A fitted model's guesses for possibly hypothetical materials (not calculations):

[ML-r2SCAN and r2SCAN+rVV10] CsK6Ge3Se16S5 (P1): ε(0) = 7.5
[ML-r²SCAN] amorphous Na2O-doped ZrO2 (3.6 mol% Na2O) (remark: a learned potential made the glass): static dielectric constant ε0 = 23.2
[ML-r2SCAN+rVV10 with HSE06 band edges] Ni(001) on ZnTiO3(10−14) (ilmenite structure): electron injection barrier = 1.45 eV
[ML-HSE06] HgBi2Sb3Au3S16 (P2/m, #10): clamped-ion dielectric permittivity ε(∞) = 8.9
[ML-r²SCAN] YAu (Fm-3m, #225): electron-phonon resistivity at 300 K = 25.4 μΩ·cm
[ML-r²SCAN] amorphous MgO/Al2O3-doped SiO2 (4.1 mol% MgO and 2.6 mol% Al2O3) (remark: a learned potential made the glass): predicted band gap including tail states = 5.02 eV
[ML-r²SCAN] Er4Ni3Ir (Pmm2, #25): ħω_p = 3.72 eV
[ML-r²SCAN] SbV3O10 (I4/mmm, #139): clamped-ion dielectric permittivity ε(∞) = 6.09
[ML-r²SCAN] amorphous P58Si27Co15 (remark: a learned potential made the glass): energy of formation = -0.16 eV/atom
[ML-r2SCAN and r2SCAN+rVV10] Na2LaScTe4 (P1, #1): ε(0) = 16.8
[ML-r2SCAN+rVV10] Sr6C9S2 (I41md), at 300 K: isotopically pure κph = 1.88 W/(m K)
[ML-r²SCAN] Sc2AsP (P4/nmm, #129), (001) face: workfunction = 4.43 eV
[ML-r2SCAN with HSE06 band edges] SiGe(110)/Pt5Ga3 interface (remark: this method failed a lab check): electron injection barrier = 0.83 eV
[ML-r2SCAN+D3] amorphous Ge22S24As54 (remark: a learned potential made the glass): ΔEf = -0.02 eV/atom
[ML-r²SCAN] Si(001)/NbGa3 interface: interfacial energy = 1.14 J/m2
[ML-r²SCAN] largely disordered Ni3Zr/a-HfSiO4 interface (remark: a learned potential made the glass; this method failed a lab check): effective work function = 4.09 eV